Estimates, from a fitted model

Columns: ML-estimated fundamental band gap [eV]; ML-estimated characteristic Debye temperature [kelvin]; ML-estimated thermal conductivity [W/(m K)]
Ba2SrSeO6 is 3.8 380 1.7
RbTiP0.7As0.3O5 is 3.3 470 2.0
MgSe2 (Pa-3, #205) is 2.5 300 2.9
Tl2PdO3F2 is 1.6 240 3.1
RbAuF3 is 1.9 180 1.9
BeLi2Zr0.1Sn0.9Se4 is 2.1 250 2.9
HgLa1.4Y0.6Se4 is 1.6 190 0.69
Sr0.5Ba0.5IF (P4/nmm, #129) is 5.6 190 1.1
EuSmCuTe3 is 1.1 180 1.1
Cu3NbS3.89Se0.11 is 2.6 290 3.7
KBaAl5S9 is 3.7 290 1.1
Ti0.02Cu0.98Cl2 is 2.3 180 1.9
Lu0.4Tm0.6VO4 is 3.6 410 6.3
CsGe0.75Si0.25Se3 (Pna21, #33) is 2.0 140 0.55
Sr6Mg5Nb4V2O26 is 3.2 510 1.9
Al4NiSe7 is 1.9 250 2.2
RbGdZnTe3 is 2.0 150 0.9
BaGe2PbO6 is 3.7 310 1.5
TiO1.95Ge0.05 is 3.2 670 4.6
SiPbS3 is 2.6 210 0.9
TlPr2CuS4 is 1.8 240 1.0
BaPd3O4 is 0.41 350 5.3
BiSCl0.85Br0.15 is 1.9 160 0.78
BaCaHgWO6 (Fm-3m) is 3.1 310 1.3
CaTa2V2O11 (Cm, #8) is 2.5 390 2.6
BaGdCrO4 is 3.0 420 2.3
KCuSiO3F is 3.2 410 2.9
Lu4GaS8 is 2.8 270 1.9
Sr3Bi2SO9 (P-3c1, #165) is 3.1 280 1.1
Rb0.18Cs0.82PbI3 is 1.9 100 0.24
Na3LiTiSe4 is 2.3 190 1.1
RbCl0.98F0.02 is 8.4 170 2.3